Estimates, from a fitted model

Columns: ML-estimated band gap [eV]; ML-estimated tensile modulus [gigapascals]; ML-estimated formation enthalpy [eV/atom]; ML-estimated T_m [K]; ML-estimated linear thermal expansion coefficient [×10⁻⁶ K⁻¹]
K<sub>2</sub>NaInP<sub>1.6</sub>Sb<sub>0.4</sub>, 1.24 37.0 -0.54 967 23.9
Li<sub>2</sub>MnTeS<sub>6</sub>, 1.68 41.7 -0.69 802 18.9
DyFeS3, 0.80 98 -1.45 1480 12.9
Ag<sub>2</sub>Al<sub>2</sub>Bi<sub>2</sub>Br<sub>8</sub>O<sub>3</sub>, 2.58 22.0 -1.25 645 20.8
Sr2FeOsO6, 1.14 169 -2.29 1903 9.2
Sn<sub>2</sub>BiSe<sub>5</sub>Br, 1.26 36.5 -0.45 892 16.6
EuZnSnS4, 2.24 52 -1.24 1303 11.4
Gd₃BSeO₉, 4.96 126 -2.90 1640 9.2
Hg<sub>0.97</sub>Sn<sub>0.03</sub>Se, 0.57 37.9 -0.23 970 6.4
Tl<sub>0.3</sub>F<sub>0.7</sub>, 3.46 41.9 -1.87 701 22.7
Ti<sub>0.75</sub>Mn<sub>0.25</sub>PS<sub>3</sub>, 1.17 43.0 -0.86 970 14.0
TbH<sub>6</sub>Br<sub>3</sub>N<sub>2</sub>, 4.39 24.5 -0.98 659 27.7
AgCe(PS₃)₂ (P1̄), 2.13 44.4 -0.91 1194 13.8
Ca<sub>2</sub>Mg<sub>2</sub>MnGe<sub>2</sub>O<sub>10</sub>, 2.77 136 -2.62 1627 9.6
K<sub>2</sub>Ba<sub>3</sub>(P<sub>2</sub>O<sub>7</sub>)<sub>2</sub>, 6.56 58 -2.97 1427 19.7
K<sub>3</sub>EuEr<sub>3</sub>I<sub>2</sub>O<sub>12</sub>, 2.90 91 -2.53 1513 14.9
Pb<sub>0.4</sub>Ca<sub>0.3</sub>Ba<sub>0.003</sub>Sr<sub>0.297</sub>MoO<sub>4</sub>, 3.50 81 -2.30 1450 13.6
Dy₂YBSeS₅, 2.18 82 -1.84 1532 10.4
Ca1.94Mn0.06CoTeO6, 3.06 169 -2.28 1819 11.0
Yb<sub>2</sub>CdO<sub>4</sub>, 4.11 140 -3.03 2247 7.4
K<sub>10</sub>Hg<sub>4</sub>Ge<sub>3.2</sub>Si<sub>0.8</sub>S<sub>17</sub>, 2.74 27.9 -0.96 974 27.1
Ga1.82Fe0.18O3, 3.84 212 -2.17 1796 7.2
Zn0.9Na0.1O (P63mc), 3.21 101 -1.81 1823 6.1
Ni2BiAsO6, 2.80 123 -1.37 1478 9.8
Rb<sub>9</sub>Bi<sub>12.95</sub>Sc<sub>0.05</sub>S<sub>24</sub>, 1.28 45.3 -0.71 1081 21.1
Ba0.7Sn0.3N, 1.22 79 -0.64 1454 11.7
SIr, 0.82 183 -0.36 1736 6.1
Mg<sub>0.99</sub>Cu<sub>0.01</sub>O, 5.46 309 -3.08 2907 11.7
Rb<sub>2</sub>Ge(AsS<sub>3</sub>)<sub>2</sub>, 2.19 25.3 -0.69 764 28.5
Cs<sub>2</sub>NaSmCrCl<sub>9</sub>, 3.01 24.2 -2.15 938 28.8
YTlS<sub>2</sub>, 2.08 68 -1.69 1578 15.6
V2Pb4Te6O21, 3.05 61 -1.45 1022 15.8